Properties predicted by machine learning for known or invented materials.

| Formula | Symmetry | Theory | Clamped-ion dielectric permittivity ε(∞) |
|---|---|---|---|
| La3AlSe6 | Cmc21 | ML-r2SCAN and r2SCAN+rVV10 | 6.24 |
| Hf<sub>3</sub>Sc<sub>2</sub>Ga<sub>4</sub>N<sub>10</sub> | P-1, No. 2 | ML-r2SCANh | 6.69 |
| Y<sub>2</sub>O<sub>2</sub>Se | P-3m1, No. 164 | ML-r2SCANh | 4.86 |
| LuBiO<sub>3</sub> | P2<sub>1</sub>/m, No. 11 | ML-r2SCAN | 4.81 |